## YAg/N-terminated diamond (001) stack
ML-r²SCAN with HSE06 band edges results
remark: this method failed a lab check
n-type barrier height: 3.63 eV

## LaGe on AlGaN2(10-10)
ML-r²SCAN with HSE06 band edges results
remark: this method failed a lab check
n-type barrier height: 1.78 eV

## ScPt/SiGe (110) stack
ML-r²SCAN with HSE06 band edges results
remark: this method failed a lab check
n-type barrier height: 0.57 eV

## Nb2AlC on Ge(111)
ML-r²SCAN with HSE06 band edges results
remark: this method failed a lab check
n-type barrier height: 0.48 eV

## TiCu/6H-SiC (0001) stack
ML-r²SCAN with HSE06 band edges results
remark: this method failed a lab check
n-type barrier height: 0.94 eV

## lanthanum monogermanide/aluminum nitride (10-10) stack
ML-r²SCAN with HSE06 band edges results
remark: this method failed a lab check
n-type barrier height: 2.39 eV

## MoNi3/c-BN (001) stack
ML-r²SCAN with HSE06 band edges results
remark: this method failed a lab check
n-type barrier height: 3.51 eV

## HfGe2 on ZnO(10-10)
ML-r²SCAN with HSE06 band edges results
remark: this method failed a lab check
n-type barrier height: -0.39 eV

## HfN on SiGe(110)
ML-r²SCAN with HSE06 band edges results
remark: this method failed a lab check
n-type barrier height: 0.79 eV

## PtPb4 on ZnS(110)
ML-r²SCAN with HSE06 band edges results
remark: this method failed a lab check
n-type barrier height: 1.52 eV

## ScNi2Ga/InGaAs2 (110) stack
ML-r²SCAN with HSE06 band edges results
remark: this method failed a lab check
n-type barrier height: -0.32 eV

## YIr2/β-Ga2O3 (100) stack
ML-r²SCAN with HSE06 band edges results
remark: this method failed a lab check
n-type barrier height: 0.28 eV

## ytterbium/4H-SiC (000-1) stack
ML-r²SCAN with HSE06 band edges results
remark: this method failed a lab check
n-type barrier height: 2.25 eV

## platinum dialuminide/c-BN (001) stack
ML-r²SCAN with HSE06 band edges results
remark: this method failed a lab check
n-type barrier height: 2.94 eV

## MoIr3/gallium nitride (10-10) stack
ML-r²SCAN with HSE06 band edges results
remark: this method failed a lab check
n-type barrier height: 1.24 eV

## nickel disilicide/4H-SiC (000-1) stack
ML-r²SCAN with HSE06 band edges results
remark: this method failed a lab check
n-type barrier height: 1.29 eV